Within ML-r2SCAN+rVV10 with HSE06 band edges, α-Pt2Si(101) on skutterudite IrSb3(110) (remark: this method failed a lab check) is found to have an electron barrier of 0.8 eV. Within ML-r2SCAN, melt-quenched amorphous germanium-arsenic-selenium-sulfur (15 at.% Ge, 41 at.% As, 38 at.% Se and 6 at.% S) (remark: a learned potential made the glass) is found to have a static dielectric constant of 11. Within ML-r2SCAN+rVV10, C14H28N4O18S2V2 (P-1) is found to have a shear modulus of 11 GPa. Within ML-r2SCAN, the V_N^× defect in AlN2Zr4 (#63) (μ_N at the N-rich limit) is found to have a formation energy of 4.3 eV.